{"formula": "Al4 Ge1 Sb2 Se1", "sg": "I-42m, tetragonal", "xc": "ML-r2SCAN+rVV10 and r2SCAN", "largest energy harvesting figure of merit e_31,f²/ε [GPa]": 0.24}